Estimated by a model fitted to DFT

{"compound": "hexagonal Ru(101̄0) deposited on orthorhombic RuAs₂(001)", "method": "ML-r2SCAN+rVV10", "remark": "this method failed a lab check: work of separation", "work of separation per unit area [J/m2]": 3.64}
{"compound": "tetragonal Ni₃P(110) deposited on bct Pa(101)", "method": "ML-r2SCAN+rVV10", "work of separation per unit area [J/m2]": 4.06}
{"compound": "hexagonal AlN(101̄0) deposited on orthorhombic SrCaSn(100)", "method": "ML-r2SCAN+rVV10", "work of separation per unit area [J/m2]": 1.42}
{"compound": "C15 YRh₂(111) deposited on trigonal Ti₆O(101̄0)", "method": "ML-r2SCAN+rVV10", "work of separation per unit area [J/m2]": 4.52}
{"compound": "hexagonal MoC(112̄0) deposited on hexagonal ZrNi₃(101̄0)", "method": "ML-r2SCAN+rVV10", "work of separation per unit area [J/m2]": 4.47}
{"compound": "orthorhombic Nb₂C(100) deposited on tetragonal Fe₂B(001)", "method": "ML-r2SCAN+rVV10", "work of separation per unit area [J/m2]": 3.57}
{"compound": "cubic CoSi(110) deposited on cubic AcH₂(110)", "method": "ML-r2SCAN+rVV10", "work of separation per unit area [J/m2]": 1.98}
{"compound": "CsCl-type NdHg(111) deposited on pyrite-type PdSb₂(100)", "method": "ML-r2SCAN+rVV10", "work of separation per unit area [J/m2]": 1.95}